Estimates, from a fitted model

# ML-estimated c lattice parameter [Å]
TbB$_2$Pd$_2$C (I4/mmm) 10.95
As(TeIr)$_3$ (P6$_3$/m) 6.10
Cu$_3$BO$_3$F$_3$ (P6$_3$/m) 6.82
Ga$_2$Te (P6/mmm) 6.88
AgCd$_2$InSe$_4$ (I$\bar{4}$2m) 11.05
Ba$_2$MgSi$_6$N$_6$O$_6$ (R$\bar{3}$) 14.49
BaFe$_2$As$_{1.28}$P$_{0.72}$ (I4/mmm) 13.15
Zr6RuSe2 (P-62m) 3.656
H$_3$VSn$_3$O$_4$ (R3) 12.91
Y$_6$Te (R$\bar{3}$m) 10.55
Ce$_{0.9}$Gd$_{0.1}$Cu$_2$Si$_2$ (I4/mmm) 10.79
Ca$_3$Mn$_{1.4}$Ni$_{0.6}$O$_6$ (R$\bar{3}$c) 12.40
AlB2-type GdB$_2$ 3.894
Fe2N2Sr (I4/mmm) 10.14
Ba2GaNbO6 (I4/m) 7.24
PrGeAu (P63mc) 7.38
Rb$_4$NbIr$_3$O$_{12}$ (R$\bar{3}$m) 18.67
SBe$_{12}$ (I4/mmm) 6.26
Rb$_{0.41}$K$_{1.59}$NiO$_2$ (I4/mmm) 13.38
Ce4Mn2Sb5 (P-3m1) 9.24
AgPdSb$_2$ (P$\bar{3}$m1) 6.58
Sr$_5$P$_3$H (P6$_3$/mcm) 9.90
MoAg$_3$ClS$_4$ (P4/nmm) 8.13
TmZn$_{0.97}$Co$_{0.03}$PO (R$\bar{3}$m) 29.03